Rough figures, taken from calculations and perturbed at random.

Approximate r2SCAN+rVV10 predicts the work of separation (WoS) for CsPbCl3(100) on a SrBi2Ta2O9(100) substrate to be about 1.0 J/m^2.
For Pt3Si(10-1) on a ZnSe(110) substrate (remark: this method failed a lab check: work of separation), the work of separation (WoS) expected from approximate r2SCAN+rVV10 is 1.48 J/m^2.
Entry for V(110) on corundum-type Al2O3(0001) (remark: this method failed a lab check: a work of adhesion's change between two substrates): approximate r2SCAN+rVV10 interfacial cleavage energy = 1.8 J/m^2.
Note on Hf(0001) on Ta-terminated Ta2B(001): interfacial cleavage energy with approximate r2SCAN+rVV10 is about 4.0 J/m^2.
